Surrogate-model predictions

At the ML-r2SCAN+rVV10 level, cubic LaRu2(100)/oP10-CrB4(101) shows an interface separation energy of 3.8 J/m^2.